In place of calculations or measurements, all entries below give a machine-learned model's estimate of what the named method would yield. Some random noise has been added.

Turning to a pair of adjacent defects in β-Si3N4 comprising one Mn atom in place of a host Si atom and Sc at an interstitial site, the ML-estimated HSE06 neutral-state binding energy amounts to 5.7 eV.
The ML-estimated r2SCAN number for the interfacial work of separation of rock salt-type CaO(110) coated with Pd(111), with C at a dose of 1.3e15 cm^-2 at the boundary (remark: not checked against measurements) is 1.5 J/m².
The ML-estimated r2SCAN functional places the relaxed work of separation for a layer of Ba(110) on a substrate of tungsten carbide-type MoC(10-10) with 11.3 atoms of Al per square nanometre sandwiched between them (remark: not checked against measurements) at 1.9 J/m².
The predicted trap binding energy (last interstitial only, all species neutral, positive if trapped) for the Bi3V cluster in germanium after capturing an extra Ni atom between lattice sites, using ML-estimated HSE06, is 1.0 eV.
For a system consisting of interstitial Mo at the interface between LaGe and Si(001) (remark: an idealized interface), the ML-estimated r2SCAN interface segregation energy (referenced to the dopant inside the semiconductor, negative if the best interface site attracts it) is -1.99 eV.
If you need the binding energy (cost of moving the two defects far apart, all species neutral) for a complex of a single Ti atom replacing C and substitutional Nb at nearest-neighbour separation in C, ML-estimated HSE06 gives 1.6 eV.
The ML-estimated HSE06 value of the pairwise binding energy for the 1NN complex of a single Mo atom replacing Si with one Fe atom in place of a host Si atom in SiC (P63mc) (remark: all defects neutral) is 1.2 eV.
The ML-estimated r2SCAN number for the best-site segregation energy of the Yb (fcc)/Si(111) heterointerface hosting a substitutional As atom (remark: an idealized interface) is -1.1 eV.
What does ML-estimated r2SCAN give for the segregation energy (final minus initial energy as the dopant leaves the semiconductor interior for the best interface site) of interstitial S in the interfacial region of Hf2Ga3/Si(110) (remark: an idealized interface)? -3.3 eV.
